FeAlTeS (space group Cc)
functional: ML-DFT (r2SCAN)
remark: without LO-TO splitting
ω_max(Γ): 423 cm^-1

ZnSiO₃ (space group Pmma)
functional: ML-PBEsol+U
remark: without LO-TO splitting
ω_max(Γ): 1105 cm^-1

Ag3SbAs2F12 (space group P-1)
functional: ML-r2SCAN+rVV10
remark: without LO-TO splitting
ω_max(Γ): 666 cm^-1

AlSnSbO6 (space group I4122)
functional: ML-r2SCAN+U
remark: without LO-TO splitting
ω_max(Γ): 821 cm^-1

BaAg2SiO3S (space group P1)
functional: ML-r2SCAN+rVV10
remark: without LO-TO splitting
ω_max(Γ): 917 cm^-1

CuLi₅As₂ (space group P6₃/mmc)
functional: ML-r2SCAN+rVV10
remark: without LO-TO splitting
ω_max(Γ): 483 cm^-1

BiGa₃ (space group Imm2)
functional: ML-r2SCAN+rVV10
remark: without LO-TO splitting
ω_max(Γ): 189 cm^-1

FrRb3O (space group Pm-3m)
functional: ML-DFT (r2SCAN)
remark: without LO-TO splitting
ω_max(Γ): 208 cm^-1

AlScNiO₄ (space group Imma)
functional: ML-r2SCAN+U
remark: without LO-TO splitting
ω_max(Γ): 733 cm^-1

ThAg₂Ca₂S₅ (space group C2/m)
functional: ML-DFT (r2SCAN)
remark: without LO-TO splitting
ω_max(Γ): 317 cm^-1

Pb₃OI₃Cl (space group Pmm2)
functional: ML-r2SCAN+rVV10
remark: without LO-TO splitting
ω_max(Γ): 448 cm^-1

Al₂Ca₂Ba₂Sb₂P₃ (space group Pm)
functional: ML-r2SCAN+rVV10
remark: without LO-TO splitting
ω_max(Γ): 425 cm^-1

Ag₂RbI₃ (space group Cmcm)
functional: ML-r2SCAN+rVV10
remark: without LO-TO splitting
ω_max(Γ): 143 cm^-1

WC3RuH4Cl2 (space group P-1)
functional: ML-r2SCAN+rVV10
remark: without LO-TO splitting
ω_max(Γ): 2963 cm^-1

RuCu₂GdMg₂O₈ (space group P4/mbm)
functional: ML-DFT (r2SCAN)
remark: without LO-TO splitting
ω_max(Γ): 716 cm^-1

Sr4CrTaO8 (space group Cmmm)
functional: ML-r2SCAN+U
remark: without LO-TO splitting
ω_max(Γ): 843 cm^-1

Rb2RhAgH6 (space group P-3m1)
functional: ML-DFT (r2SCAN)
remark: without LO-TO splitting
ω_max(Γ): 1837 cm^-1

ZnCu (space group Pm3̄m)
functional: ML-DFT (r2SCAN)
remark: without LO-TO splitting
ω_max(Γ): 199 cm^-1

Os(NH3)4(NO)Cl3 (space group I4mm)
functional: ML-r2SCAN+rVV10
remark: without LO-TO splitting
ω_max(Γ): 3654 cm^-1

La₈SeS₇O₈ (space group I4/mmm)
functional: ML-DFT (r2SCAN)
remark: without LO-TO splitting
ω_max(Γ): 558 cm^-1

InMnNa₂S₄ (space group I4̄)
functional: ML-DFT (r2SCAN)
remark: without LO-TO splitting
ω_max(Γ): 330 cm^-1

Ta₂Mg₅BaGe₃N₆O₈ (space group P1)
functional: ML-DFT (r2SCAN)
remark: without LO-TO splitting
ω_max(Γ): 902 cm^-1

TiAgLiO₃ (space group C2/m)
functional: ML-hybrid DFT (HSE06)
remark: without LO-TO splitting
ω_max(Γ): 724 cm^-1

Na3Y3NpS8 (space group R-3m)
functional: ML-DFT (r2SCAN)
remark: without LO-TO splitting
ω_max(Γ): 298 cm^-1

AuMnCs₂Br₆ (space group I4/mmm)
functional: ML-r2SCAN+U+rVV10
remark: without LO-TO splitting
ω_max(Γ): 244 cm^-1

SrPb(SH)₄·H₂S (space group P1̄)
functional: ML-DFT (r2SCAN)
remark: without LO-TO splitting
ω_max(Γ): 3079 cm^-1

ZrLi₄S₄ (space group I4̄2m)
functional: ML-DFT (r2SCAN)
remark: without LO-TO splitting
ω_max(Γ): 460 cm^-1

Ga₈Mg₉N₁₄ (space group Pc)
functional: ML-DFT (r2SCAN)
remark: without LO-TO splitting
ω_max(Γ): 712 cm^-1

Cr3GaAgAs2Se6S6 (space group P212121)
functional: ML-r2SCAN+rVV10
remark: without LO-TO splitting
ω_max(Γ): 416 cm^-1

CdAs₂S₆ (space group C2/c)
functional: ML-r2SCANh
remark: without LO-TO splitting
ω_max(Γ): 450 cm^-1

MnMgO₃ (space group Cm)
functional: ML-r2SCAN+U
remark: without LO-TO splitting
ω_max(Γ): 697 cm^-1

CuSc₂S₄ (space group P2₁/c)
functional: ML-DFT (r2SCAN)
remark: without LO-TO splitting
ω_max(Γ): 387 cm^-1